Estimated by a model fitted to DFT

Crystal	Space group	Case	Method	Remark	Result
wurtzite GaN	P63mc	F on N's site next to Y on Ga's site	surrogate HSE06	-	E$_{bind}$ ((F$_{\mathrm{N}}$–Y$_{\mathrm{Ga}}$)$^{×}$ from F$_{\mathrm{N}}^{×}$ + Y$_{\mathrm{Ga}}^{×}$, > 0 is attractive) 0.8 eV
hexagonal BN	-	substitutional F on the N site paired with a missing N atom	surrogate HSE06	-	E$_{bind}$ ((F$_{\mathrm{N}}$–v$_{\mathrm{N}}$)$^{•}$ from F$_{\mathrm{N}}^{×}$ + v$_{\mathrm{N}}^{•}$, > 0 is attractive) 1.29 eV
TiO$_{2}$	P4$_{2}$/mnm, No. 136	Ni hopping between interstitial positions, rutile, neutral charge state	ML-predicted r2SCAN	-	migration barrier 0.51 eV
Si2N2O	Cmc21	F on O's site next to Se on O's site	ML-predicted HSE06	shallow levels aren't counted	(1+/1-) defect level below the bottom of the conduction band 2.85 eV
4H-SiC	P63mc	As on Si's site next to interstitial Cl	estimated HSE06	-	E$_{bind}$ (n-type limit, E$_{F}$ = E$_{c}$, > 0 is attractive) 0.53 eV
wurtzite BeO	-	substitutional Li on the Be site paired with an interstitial Cr atom	surrogate HSE06	-	E$_{bind}$ ((Li$_{\mathrm{Be}}$–Cr$_{\mathrm{i}}$)$^{•}$ from Li$_{\mathrm{Be}}$′ + Cr$_{\mathrm{i}}^{••}$, > 0 is attractive) 1.96 eV
InP	-	substitutional B on the In site paired with a P-on-In antisite	surrogate HSE06	-	E$_{bind}$ ((B$_{\mathrm{In}}$–P$_{\mathrm{In}}$)$^{••}$ from B$_{\mathrm{In}}^{×}$ + P$_{\mathrm{In}}^{••}$, > 0 is attractive) 0.02 eV
SiO2	P3221	Nb migration by the interstitial mechanism, α-quartz, charge +2	estimated HSE06	-	migration barrier 0.63 eV
AlN	-	substitutional C on the Al site paired with substitutional Si on the Al site	surrogate HSE06	-	E$_{bind}$ (neutral defects, > 0 is attractive) 2.62 eV
Si	-	Cl hopping between interstitial positions, 1- charge state	surrogate r2SCAN	-	migration barrier 1.21 eV
In$_{2}$O$_{3}$	Ia$\bar{3}$, No. 206	C hopping between interstitial positions, bixbyite, neutral charge state	surrogate HSE06	-	migration barrier 2.03 eV
2H-WS$_{2}$	-	substitutional N on the S site paired with substitutional Si on the W site	ML-predicted HSE06	shallow levels aren't counted	(2-/3-) defect level above the top of the valence band 1.35 eV
β-Ga$_{2}$O$_{3}$	-	substitutional Ag on the Ga site paired with an interstitial vanadium atom	ML-predicted HSE06	-	E$_{bind}$ (n-type limit, E$_{F}$ = E$_{c}$, > 0 is attractive) 1.25 eV
HfZrO4	Pc	Na on Hf's site next to a vacancy of O, an ordered alloy	ML-estimated HSE06	-	E$_{bind}$ (neutral defects, > 0 is attractive) 6.55 eV
fluorite CaF$_{2}$	-	substitutional Ti on the Ca site paired with a Ca self-interstitial	ML-estimated HSE06	-	E$_{bind}$ ((Ti$_{\mathrm{Ca}}$–Ca$_{\mathrm{i}}$)$^{••}$ from Ti$_{\mathrm{Ca}}^{×}$ + Ca$_{\mathrm{i}}^{••}$, > 0 is attractive) 0.77 eV
ZnTe	-	substitutional B on the Zn site paired with substitutional La on the Zn site	surrogate HSE06	shallow levels aren't counted	(2+/0) defect level above the top of the valence band 1.72 eV
ZnSe	F-43m	As migration by the interstitial mechanism, zinc-blende, charge +1	ML-estimated r2SCAN	-	migration barrier 0.64 eV
monoclinic HfO2	P21/c	Al on Hf's site next to Li on Hf's site	estimated HSE06	-	E$_{bind}$ ((Al$_{\mathrm{Hf}}$–Li$_{\mathrm{Hf}}$)′′′′ from Al$_{\mathrm{Hf}}$′ + Li$_{\mathrm{Hf}}$′′′, > 0 is attractive) -0.17 eV
HfSiO$_{4}$	I4$_{1}$/amd, No. 141	As hopping between interstitial positions, zircon-type, 5+ charge state	surrogate r2SCAN	-	migration barrier 1.48 eV
GaAs	-	substitutional Sr on the Ga site paired with substitutional Zn on the Ga site	ML-estimated HSE06	-	E$_{bind}$ ((Sr$_{\mathrm{Ga}}$–Zn$_{\mathrm{Ga}}$)$^{•}$ from Sr$_{\mathrm{Ga}}^{•}$ + Zn$_{\mathrm{Ga}}$′ + h⁺, > 0 is attractive) 0.42 eV
2H-MoS$_{2}$	-	substitutional Hf on the Mo site paired with substitutional Zr on the Mo site	surrogate HSE06	shallow levels aren't counted	(2-/3-) defect level above the top of the valence band 0.99 eV
sapphire (Al$_{2}$O$_{3}$)	-	interstitial Li atom paired with an interstitial N atom	ML-HSE06	-	E$_{bind}$ ((Li$_{\mathrm{i}}$–N$_{\mathrm{i}}$)$^{×}$ from Li$_{\mathrm{i}}^{•}$ + N$_{\mathrm{i}}$′, > 0 is attractive) 1.04 eV
zircon (ZrSiO$_{4}$)	-	substitutional Zn on the Si site paired with an interstitial Cl atom	ML-HSE06	shallow levels aren't counted	(2-/3-) defect level above the top of the valence band 4.82 eV
YF$_{3}$	Pnma, No. 62	Au hopping between interstitial positions, orthorhombic, 3+ charge state	surrogate r2SCAN	-	migration barrier 1.98 eV